Estimates, from a fitted model

ML-estimated stiffness coefficient C11 [GPa]:
NaAs₀.₁Sb₀.₉F₆, 32
RhAg, 220
KAgSO₄, 61
Al₀.₇₆Ge₀.₀₄Co₆.₃₂W₀.₈₈, 280
MnCuMo (Im3̄m), 230
Ti₀.₇₄V₀.₂₆ (Im3̄m), 130
KB₅.₄₉₉₉S₀.₁₇₀₁, 300
Ta₀.₉₆Nb₀.₀₄ (Im3̄m), 270
Fe4CoGa5, 200
NbPtO₂, 350
CeB₅.₄Al₀.₆ (Pm3̄m), 430
CdAgF₃, 120
ZrC₀.₇₃₉₅O₀.₁₃₀₅ (Fm3̄m), 420
HfN₀.₀₉₄C₀.₈₄₆ (Fm3̄m), 505
SmMn3, 110
CaGa2Ir3, 250
Co0.3Ru0.7, 440
Cl₀.₈O₁.₂, 21
V₃AlF₁₈, 29
YbCd₃, 80
AlNi₀.₉₂Cu₀.₀₈, 210
Yb₀.₈W₀.₂, 52
Os₄Rh, 676
Na₀.₇₅Ag₀.₂₅PY₀.₀₀₇₆O₃, 80
MnNb₀.₁Ta₁.₉N₄ (P4₂/mbc), 320
CeSiSb₁₂I₄Cl₂, 49
K₉Ca₃Sb₃P₂, 35
Li₀.₉La₀.₁, 19
MoTeV (Im3̄m), 170
Si3N3.6Gd0.4, 330